Properties predicted by machine learning for possibly hypothetical materials

Formula; Space group; Method; Result
Pb₂ZrTiO₈; No. 13; ML-r²SCAN+rVV10; predicted band gap 1.97 eV
CsAcSb₂O₇; No. 26; ML-r2SCAN; formation energy -2.17 eV per atom